At the ML-DFT-r2SCAN level, AgMg₂Pd₂ in C2/c, #15 shows a ρλ along the worst axis of 14.4 ×10⁻¹⁶ Ω m².